Surrogate-model predictions

## rhombohedral Al2O3(11-23) with a L12 Ni3Si(110) overlayer
surrogate r2SCAN+rVV10 results
remark: this method failed a lab check: work of separation
work of separation: 2.23 J/m²

## α-V3S(110) with a rhombohedral Ni3C(10-14) overlayer
surrogate r2SCAN+rVV10 results
work of separation: 3.76 J/m²